# Machine-learning estimates for possibly hypothetical materials (not first-principles results)

| crystal | symmetry | method | remark | result |
|---|---|---|---|---|
| amorphous Se₀.₆Ge₀.₁₉Sb₀.₁₂Si₀.₀₉ | - | ML-HSE06 hybrid DFT | a learned potential made the glass | estimated gap without tail states 2.21 eV |
| rhombohedral KSmTe₂ | R3̄m, #166 | ML-r²SCAN+rVV10 | - | incompressibility 31.3 GPa |